1. GaInP2 in P-4m2, (112) surface: an ML model of the study of adsorption in HSE06+D4 (starting from r²SCAN's structures) CO adsorption energy (HSE06+D4) -0.51 eV
2. TaRb2Te2AsO12 in P21, No. 4, neutral O vacancy, O-rich growth conditions: ML-HSE06 formation enthalpy 1.73 eV